Properties predicted by machine learning for known or invented materials.

ML-r2SCAN meta-GGA run on ZnNbTi4 in C2/m finished: real part of the relative permittivity at 633 nm = -3.2
ML-r2SCAN meta-GGA run on CsRbC2O4 in Pmc21, at 300 K finished: lattice thermal conductivity κ_l in the c direction = 0.62 W/mK